{"compound": "Er3Pd7Si4", "space_group": "C2/m", "method": "ML-r2SCAN", "Debye temperature (ΘD) [K]": 326}
{"compound": "Bi2MgO6Ru", "space_group": "P21/c", "method": "ML-r2SCAN", "Debye temperature (ΘD) [K]": 388}
{"compound": "BiSc3Te2", "space_group": "Cmcm", "method": "ML-r2SCAN", "Debye temperature (ΘD) [K]": 270}
{"compound": "CePS5Sb2Zn", "space_group": "Cm", "method": "ML-r2SCAN", "Debye temperature (ΘD) [K]": 230}